Machine-learning estimates for known or invented materials (not simulated directly)

With ML-r²SCAN, we obtain for Ce4Hf3Sc2N6 [I4/m] a Drude plasma energy ħΩ_p of 2.28 eV. Calculations on Ti5Sr5O13 [No. 2] with ML-PBEsol+U yield an electronic dielectric constant of 7.64. With ML-r²SCAN, we obtain for Al as a dilute alloying solute in elemental gallium [No. 225] a heat of solution with respect to the pure elemental solute of 0.20 eV. With ML-r2SCAN with HSE06's shift, we obtain for amorphous MgPTeS (atomic ratio Mg:P:Te:S = 27:38:17:18) (remark: a learned potential made the glass; this method failed a lab check) a predicted Tauc band gap of 1.74 eV.